Estimated by a model fitted to DFT

## 4H-SiC, C_Si substitution next to molybdenum in place of one carbon atom
surrogate HSE06 results
binding energy (positive if they attract) (Fermi level at the valence band's top): 1.72 eV

## monoclinic HfO2 [P21/c], B substituting for Hf in the first coordination shell of one O atom in an interstitial position
ML-HSE06 results
complex binding energy, B_Hf(0) + O_i(+1) → B_Hf–O_i(+1): 1.86 eV